Approximate values from a learned model (not simulated directly).

Mn5Pb(PO4)6 (No. 1) | ML-DFT-HSE06 | estimated bandgap 1.76 eV
cadmium monosulfide (10-10) (No. 186) | ML-r2SCAN+rVV10 | VBM depth below vacuum 6.15 eV
Cu(001)/orthorhombic perovskite-type CaZrO3(001) interface | ML-r2SCAN+rVV10 (remark: this method failed a lab check) | interface separation energy 1.19 J m⁻²
Bi3In5O12 (No. 230) | ML-DFT-r2SCAN | modulus of rigidity 51 GPa
GaAs0.25P0.75/Al0.75Ga0.25As0.75Sb0.25 on In0.125Ga0.875As(001) | ML-HSE06 + spin-orbit coupling (remark: this method failed a lab check) | conduction band discontinuity ΔE_c (positive if higher in the second layer) 0.17 eV
Li2GeO3 (Cmc21), C on O's site | ML-DFT-HSE06 (remark: further charges may be stable) | charge-state transition level (−/0) referenced to the VBM 3.23 eV
Cu(111) on Sc2O3(110) (bixbyite structure) | ML-r2SCAN+rVV10 with HSE06 band edges | Schottky barrier Φ_n 2.40 eV
melt-quenched amorphous gallium-germanium-sulfur (11 at.% Ga, 56 at.% Ge and 33 at.% S) | ML-r2SCAN+D3 (remark: a learned potential made the glass) | estimated bandgap without tail states 1.43 eV
Y2SiSe (No. 63), neutral Si vacancy, Si-rich conditions | ML-DFT-r2SCAN | defect formation enthalpy ΔH_f 2.61 eV
BaZnVF7 (No. 14) | ML-r2SCAN+U | E_f -3.39 eV per atom
Ca3Zr3B2O12 (No. 2) | ML-DFT-r2SCAN (remark: without LO-TO splitting) | highest-frequency Γ mode without LO–TO splitting 1104 cm-1
SrScCu4 (No. 216) | ML-DFT-r2SCAN | E_f -0.04 eV per atom